# A fitted model's guesses for real and hypothetical materials (not calculations)

With ML-DFT (r2SCAN), we obtain for the Nb₆C₅/Ge (001) interface an interface energy of 1.2 J/m².
With ML-DFT (r2SCAN), we obtain for the CaAu₅/H-terminated diamond (001) interface an interface energy of 0.7 J/m².